# A fitted model's guesses (not calculations)

ML-RPBE run on Ti₃TcSi₂ (P4/mmm), (0 0 1) surface plane finished: DFT-RPBE adsorption energy E_ads of N = -1.99 eV
ML-DFT-r2SCAN run on BaRh(PO₄)₂ (C2/m), (1 1 1) surface plane finished: work function φ = 6.46 eV
ML-DFT-r2SCAN run on Sn3CuO (Cmcm) finished: room-temperature resistivity = 31.2 μΩ·cm
ML-DFT-r2SCAN run on largely disordered Cd3Al on amorphous HfO2 with 2 O/nm² between them (remark: a learned potential made the glass) finished: rigid work of separation = 2.54 J m⁻²
ML-DFT-r2SCAN run on LaY(ScO₃)₂ (Pmc2₁), (1 1 0) surface plane finished: IP = 5.53 eV
ML-r2SCAN+U run on Mg₂SiGeO₆ (P4̄2m) finished: predicted band gap Eg = 4.25 eV
ML-r2SCAN+rVV10 with HSE06 band edges run on HfMo₂(100)/BaMoO₄(001) interface (remark: this method failed a lab check) finished: electron injection barrier = 0.83 eV
ML-r2SCAN+rVV10 run on LuN(100)/AgInO₂(011̄2) stack (remark: this method failed a lab check) finished: interface separation energy = 1.28 J m⁻²